Estimates from a network trained on simulations for known or invented materials (not calculations).

Calculations on Te at the Sb position (Te_Sb) in tetragonal O4RuSb (I41md) (at the allowed chemical potentials that minimize its formation energy) with ML-r2SCAN with HSE06 band edges (remark: further charges may be stable) yield a formation energy in the -1 charge state with the Fermi level at the valence band maximum of 2.9 eV.
With ML-r2SCAN+rVV10 with HSE06 band edges, we obtain for Cl at the Se position (Cl_Se) in rhombohedral ordered ZnTe0.5Se0.5 (R3m) (at the allowed chemical potentials that minimize its formation energy) (remark: further charges may be stable) a formation energy in the -1 charge state with the Fermi level at the valence band maximum of 3.1 eV.
Calculations on interstitial H (H_i) in orthorhombic Ba2O5Rh2 (Ima2) (at the allowed chemical potentials that minimize its formation energy) with ML-r2SCAN with HSE06 band edges (remark: further charges may be stable) yield a formation energy in the -1 charge state with the Fermi level at the valence band maximum of 2.6 eV.
With ML-r2SCAN+rVV10 with HSE06 band edges, we obtain for Y at the Ca position (Y_Ca) in monoclinic AgCaSbTe3 (P21/m) (at the allowed chemical potentials that minimize its formation energy) (remark: further charges may be stable) a formation energy in the -1 charge state with the Fermi level at the valence band maximum of 2.0 eV.